{"compound": "HfHg2S4", "space_group": "Ibam, no. 72", "method": "ML-r2SCAN with spin–orbit coupling", "r2SCAN band gap with spin-orbit coupling [eV]": 1.11}
{"compound": "Be2CaH6", "space_group": "C2/c, no. 15", "method": "ML-r2SCAN with spin–orbit coupling", "r2SCAN band gap with spin-orbit coupling [eV]": 3.83}
{"compound": "LiO4PZn", "space_group": "P2_1/c, no. 14", "method": "ML-r2SCAN with spin–orbit coupling", "r2SCAN band gap with spin-orbit coupling [eV]": 4.91}
{"compound": "KO4SrV", "space_group": "Pnma, no. 62", "method": "ML-r2SCAN with spin–orbit coupling", "r2SCAN band gap with spin-orbit coupling [eV]": 4.34}
{"compound": "Rb2O", "space_group": "Ama2", "method": "ML-r2SCAN with spin–orbit coupling", "r2SCAN band gap with spin-orbit coupling [eV]": 1.65}
{"compound": "Al2S4Te", "space_group": "I4/m, no. 87", "method": "ML-r2SCAN with spin–orbit coupling", "r2SCAN band gap with spin-orbit coupling [eV]": 2.02}
{"compound": "Ag2Mg3Na6Se9Zr", "space_group": "P1, no. 1", "method": "ML-r2SCAN with spin–orbit coupling", "r2SCAN band gap with spin-orbit coupling [eV]": 2.04}
{"compound": "C8H18Cl4Rh2", "space_group": "P2_1, no. 4", "method": "ML-r2SCAN with spin–orbit coupling", "r2SCAN band gap with spin-orbit coupling [eV]": 2.56}
{"compound": "O48Pb8Ti15Zr", "space_group": "Cm, no. 8", "method": "ML-r2SCAN with spin–orbit coupling", "r2SCAN band gap with spin-orbit coupling [eV]": 1.87}
{"compound": "HI", "space_group": "Cmcm, no. 63", "method": "ML-r2SCAN with spin–orbit coupling", "r2SCAN band gap with spin-orbit coupling [eV]": 3.17}
{"compound": "F5RbTi", "space_group": "C2/c, no. 15", "method": "ML-r2SCAN with spin–orbit coupling", "r2SCAN band gap with spin-orbit coupling [eV]": 4.66}
{"compound": "Al15Au2CuS8Se16", "space_group": "I-4, no. 82", "method": "ML-r2SCAN with spin–orbit coupling", "r2SCAN band gap with spin-orbit coupling [eV]": 1.49}
{"compound": "AgCl6KRe", "space_group": "C2/c, no. 15", "method": "ML-r2SCAN with spin–orbit coupling", "r2SCAN band gap with spin-orbit coupling [eV]": 1.48}
{"compound": "F8FeNaSr2", "space_group": "Cmmm, no. 65", "method": "ML-r2SCAN with spin–orbit coupling", "r2SCAN band gap with spin-orbit coupling [eV]": 2.93}
{"compound": "BaSr2P3N7", "space_group": "P2/c", "method": "ML-r2SCAN with spin–orbit coupling", "r2SCAN band gap with spin-orbit coupling [eV]": 3.52}
{"compound": "Ge15H8N2OP", "space_group": "P2_1, no. 4", "method": "ML-r2SCAN with spin–orbit coupling", "r2SCAN band gap with spin-orbit coupling [eV]": 0.85}